Crystal & Symmetry & Functional & Electrical resistivity times electron MFP [×10⁻¹⁶ Ω m²] \\
\hline
tetragonal LaAu$_{14}$Sc & No. 123 & ML-DFT (r2SCAN) & 15.2 \\
cubic Ag$_7$Zn$_2$Y$_6$Pr$_3$ & No. 221 & ML-DFT (r2SCAN) & 19.3 \\
tetragonal Np$_2$Se$_5$ & No. 137 & ML-DFT (r2SCAN) & 23.1 \\
orthorhombic AlCo$_2$Y$_2$ & No. 71 & ML-DFT (r2SCAN) & 19.7 \\
monoclinic InZn$_3$Sc$_6$ & No. 11 & ML-DFT (r2SCAN) & 34.7 \\
monoclinic Ga$_5$Os$_6$V & No. 12 & ML-DFT (r2SCAN) & 12.8 \\
cubic Cu$_4$AgP & No. 216 & ML-DFT (r2SCAN) & 24.2 \\
tetragonal CaY$_3$Cu$_4$P$_8$Rh$_4$ & No. 119 & ML-DFT (r2SCAN) & 23.2 \\
orthorhombic Nb$_4$TaRu$_3$ & No. 71 & ML-DFT (r2SCAN) & 12.2 \\
cubic Ru$_2$TiY & No. 225 & ML-DFT (r2SCAN) & 10.4 \\
monoclinic Au$_2$Pd$_3$Sn$_9$InCa$_3$ & No. 12 & ML-DFT (r2SCAN) & 22.3 \\
orthorhombic Co$_2$Ga$_{18}$Ta$_2$Zr$_2$Cs$_{15}$ & No. 38 & ML-DFT (r2SCAN) & 143 \\
tetragonal GaCu$_2$SrSe$_4$ & No. 121 & ML-DFT (r2SCAN) & 37.4 \\
orthorhombic AuPdZnNb$_3$Zr & No. 63 & ML-DFT (r2SCAN) & 13.0 \\
Y2ZrMg8 & C2/m & ML-DFT (r2SCAN) & 25.6 \\
MgCr2Ga9 & P21212 & ML-DFT (r2SCAN) & 32.2 \\